Surrogate-model predictions

ML-predicted r²SCAN+rVV10 run on Pnma Ir2Si(001) on Pnma PtGe(001) finished: ideal work of separation (W_sep) = 3.1 J/m^2
ML-predicted r²SCAN+rVV10 run on film of cubic Fe(110) on cubic BaSnO3(110) (remark: this method failed a lab check: work of separation) finished: ideal work of separation (W_sep) = 2.6 J/m^2
ML-predicted r²SCAN+rVV10 run on P63/mmc PdTe(10-10) on P63/mmc InGaO3(0001) (remark: this method failed a lab check: work of separation) finished: ideal work of separation (W_sep) = 0.6 J/m^2
ML-predicted r²SCAN+rVV10 run on film of orthorhombic Ni3B(011) on tetragonal Sr3Ti2O7(001) (remark: this method failed a lab check: work of separation) finished: ideal work of separation (W_sep) = 1.7 J/m^2
ML-predicted r²SCAN+rVV10 run on film of orthorhombic Ag2BaSnSe4(010) on rhombohedral InSe(0001) finished: ideal work of separation (W_sep) = 0.2 J/m^2
ML-predicted r²SCAN+rVV10 run on Pd(111) deposited on Nb-terminated Nb2AlC(0001) (remark: this method has passed no lab check, and failed one on pairs that react) finished: separation work = 5.5 J/m^2
ML-predicted r²SCAN+rVV10 run on Fm-3m ScSe(100) on Immm CsO(011) (remark: this method failed a lab check: work of separation) finished: ideal work of separation (W_sep) = 0.3 J/m^2
ML-predicted r²SCAN+rVV10 run on film of α2-Ti3Al(0001) on palmierite-type Ba3V2O8(0001) (remark: this method failed a lab check: work of separation) finished: ideal work of separation (W_sep) = 1.1 J/m^2